Calculated results with some random noise added

approximate DFT-HSE06 run on m-hafnia, Cuᵢ-Si_Hf finished: ε(2+/+) − Ev = 2.71 eV